Rough figures, taken from calculations and perturbed at random.

Modelling the Lu-Ta pair (Lu_{Hf}–Ta_{Hf}) in baddeleyite-type HfO2 with approximate PBE0, one finds that the (−/0) thermodynamic transition level above the valence band edge is about 5.36 eV.
Modelling B_Si at the a-Ti0.50Si0.50/Si contact (plane 3, site 2, 4 Si neighbours, sample 22) with approximate r2SCAN (VASP, relaxed), one finds that the impurity segregation energy from the bulk is -0.44 eV.
The predicted binding energy of the complex for Ge_{Y}⁺ + V_{Y}⁰ ⇌ (Ge_{Y}-V_{Y})⁺ (positive means attraction) for the Ge-vacancy pair (Ge_{Y}–V_{Y}) in C-type Y2O3 (remark: the host may rearrange around Ge_Y–v_Y(+1)), using approximate PBE0, is 1.34 eV.
Density functional theory with approximate HSE puts the (2−/0) thermodynamic transition level below the conduction band edge for the Ba-Zr pair (Ba_{Hf}–Zr_{Hf}) in monoclinic HfO2 (remark: the host may rearrange around Ba_Hf–Zr_Hf(0)) at about 4.2 eV.
This section concerns P-3m1 BaMg2Sb2(10-11) on Pmn21 Te2SO7(010), whose valence band offset of BaMg2Sb2 with respect to Te2SO7 in approximate r2SCAN+rVV10 with HSE06 band edges is about 5.03 eV.
Checked the approximate dielectric-dependent hybrid + spin-orbit coupling valence band offset of β-Al0.5Ga1.5O3 with respect to β-Al1.5In0.25Ga0.25O3 for a β-(AlxGa1−x)2O3 (x = 0.25)/β-Al1.5In0.25Ga0.25O3 heterostructure, (001) orientation, at the in-plane lattice constant of β-Al0.5Ga1.5O3 (remark: this method failed a lab check: barrier for holes) and got 0.15 eV.
As for crystalline MgMo on amorphous Al2O3 with 2 O/nm² between them (remark: a learned potential made the glass), the unrelaxed work of adhesion with approximate r²SCAN comes out at about 2.37 J/m².
The short answer is that the approximate r2SCAN+rVV10 with HSE06 band edges valence band offset of AlInAs2 with respect to SrHfO3 for AlInAs2 (001) [zincblende (100)] deposited on SrHfO3 (010) is about 3.02 eV.
The metastable (−/0) thermodynamic transition level below the conduction band edge obtained with approximate HSE for the Al-Sc pair (Al_{Hf}–Sc_{Hf}) in o-HfO2 (No. 29) (remark: the host may rearrange around Al_Hf–Sc_Hf(0)) is about 4.05 eV.
We report the approximate r²SCAN dopant energy in bulk In0.5Al0.5As relative to bulk InP for S substituting for As or P at the In0.5Al0.5As/InP(001) interface (1.43×10¹⁴/cm²) as 0.07 eV.
Question: For Y on Zr's site next to a vacancy of O in HfZrO4 (Pc, an ordered alloy), what is the metastable (2−/−) thermodynamic transition level above the valence band edge in approximate HSE? Answer: about 5.4 eV.
For migration of the F_{O}–V_{O} pair in θ-Al2O3 (No. 12, q = +3) (remark: The guest and the vacancy have formal charges of one sign, so they may repel, and be kept together only by the definition), approximate r²SCAN gives the upper limit of the migration energy for three-dimensional diffusion as about 3.55 eV.
The approximate r2SCAN (VASP, unrelaxed) value of the impurity segregation energy from the bulk for substitutional S on Si site 1, coordinated by 2 Ti and 3 Si, on the film side of the interface between Si and amorphous Ti0.50Si0.50 (wide sample 3) is about -1.5 eV.
At the approximate PBE0 level, the (4−/2−) thermodynamic transition level above the valence band edge for C on O's site next to Sr on Zr's site in monoclinic ZrO2 (P21/c) is 4.38 eV.
Going by approximate r2SCAN (VASP, relaxed), the impurity segregation energy from the bulk for B substituting for Ge in an amorphous Ti0.33(Si,Ge)0.67 contact film on Si0.5Ge0.5 (sample 2, site 4, 4 Ti and 3 Si neighbors) should be -0.5 eV.
The table lists the approximate HSE energy of segregation to the interface from within In0.25Ga0.75N for Al substituting for Ga or In at the In0.25Ga0.75N/GaN(0001) interface (2.85×10¹⁴/cm²) as 0.06 eV.
